Output of a DFT surrogate for real and hypothetical materials (not first-principles results).

ML-r2SCAN run on NbCu3In (Cmcm, No. 63) finished: shear modulus of elasticity = 53 GPa
ML-r2SCAN run on KBaAlO3 (Cc, No. 9) finished: shear modulus of elasticity = 29.8 GPa
ML-r2SCAN run on Bi2Se2S (Pnma) finished: shear modulus of elasticity = 12.5 GPa
ML-r2SCAN run on CuIn3O6 (Ia-3, No. 206) finished: shear modulus of elasticity = 64 GPa
ML-r2SCAN run on Pd2PtSn (R-3m, No. 166) finished: shear modulus of elasticity = 49 GPa
ML-r2SCAN run on Mg2Pt6B (P4/mmm, No. 123) finished: shear modulus of elasticity = 71 GPa
ML-r2SCAN run on VFe5Co2 (I4/mmm, No. 139) finished: shear modulus of elasticity = 101 GPa
ML-r2SCAN run on Ti4Rh5Zn (P4/mmm, No. 123) finished: shear modulus of elasticity = 56 GPa
ML-HSE06 run on YBO3 (Pnma) finished: shear modulus of elasticity = 66 GPa
ML-r2SCAN+rVV10 run on Mg2Ag2Hg (P4/mbm, No. 127) finished: shear modulus of elasticity = 24.9 GPa
ML-r2SCAN run on CaNb(BO3)2 (R-3, No. 148) finished: shear modulus of elasticity = 53 GPa
ML-r2SCAN run on Ca4Sn3Pd22 (P6322) finished: shear modulus of elasticity = 38.6 GPa